Learned estimates of DFT results

With ML-r2SCAN+rVV10, we obtain for Ba13Ge8Si6N22 [No. 121] an electron effective mass of 1.36 m_e.

With ML-r2SCAN+U, we obtain for Cr2Ni5Bi2As2S12O8 [No. 5] an electron effective mass of 5.1 m_e.